Every entry in this file is a machine-learned estimate of what the listed functional would return, not a calculated or measured result. Some random noise has been added.

The pair binding energy (energy of the isolated neutral defects minus that of the neutral pair) for the nearest-neighbour pair of the Zn adatom and an extra Al atom on the monolayer in monolayer MoSe2, according to ML-estimated HSE06, is 1.4 eV.
If you need the relaxed interfacial work of separation for Ta(110) in contact with tetragonal zirconia-type ZrO2(001) across an interface containing an amount of Cl equivalent to 1/3 ML (remark: this method failed a lab check: a work of adhesion's change between two substrates), ML-estimated r2SCAN+rVV10 gives about 0.51 J/m2.
Going by ML-estimated HSE06, the pair dissociation energy (energy needed to split the neutral pair into isolated neutral defects) for a complex of the Re_Zr substitutional defect and interstitial Nb at nearest-neighbour separation in zircon, ZrSiO4 should be 7.0 eV.
ML-estimated HSE06 predicts the binding energy for Ge in which a monovacancy has captured one S atom in an interstitial position (remark: all defects neutral) to be about 2.3 eV.
Within the ML-estimated r2SCAN approximation, the interfacial dopant segregation energy for the Al_Si substitutional defect sitting between the K film and the SiGe(110) surface (remark: an idealized interface) takes the value -1.0 eV.
For a single Cl interstitial sitting between the Rh film and the Si(001) surface (remark: an idealized interface), ML-estimated r2SCAN gives the energy of segregation (dopant at the optimal interface site minus dopant in the semiconductor) as -2.8 eV.
If ML-estimated r2SCAN is used for the ZrSi2/SiGe(001) interface with Sc at an interstitial site (remark: an idealized interface), the resulting bulk-to-interface segregation energy is -2.53 eV.
Property: binding energy (energy released when two neutral defects form a neutral pair); system: an extra vanadium atom between lattice sites and the Br-on-Si substitution in adjacent positions in the silicon lattice; ML-estimated HSE06 value: 1.9 eV.
